Surrogate-model predictions

At the surrogate r²SCAN+rVV10 level, CaF2 (110) (Fm-3m) on top of Rb2Se (110) (Fm-3m) shows an ideal work of separation of 0.7 J m⁻².

At the surrogate r²SCAN+rVV10 level, YbPd (111) (Pm-3m) on top of TiSi2 (001) (Fddd) shows an ideal work of separation of 3.1 J m⁻².

According to surrogate r²SCAN+rVV10, P63/mmc Ti2GaC(0001) on F-43m GaP(110) (remark: this method failed a lab check: work of separation) has an ideal work of separation of 3.4 J m⁻².

According to surrogate r²SCAN+rVV10, I4/mcm TiSb2(101) on Pnma TiSi(001) has an ideal work of separation of 1.9 J m⁻².

At the surrogate r²SCAN+rVV10 level, NbO (100) (Pm-3m) on top of In (110) (I4/mmm) shows an ideal work of separation of 2.3 J m⁻².

At the surrogate r²SCAN+rVV10 level, ThGe (100) (Fm-3m) on top of La2O2Te (103) (I4/mmm) (remark: this method failed a lab check: work of separation) shows an ideal work of separation of 1.4 J m⁻².

According to surrogate r²SCAN+rVV10, Pt (110) (Fm-3m) on top of AlInAs2 (112) (P-4m2) [zincblende (110)] (remark: this method failed a lab check: work of separation) has an ideal work of separation of 3.1 J m⁻².

According to surrogate r²SCAN+rVV10, NiAl (110) (Pm-3m) on top of Ag (111) (Fm-3m) has an ideal work of separation of 2.4 J m⁻².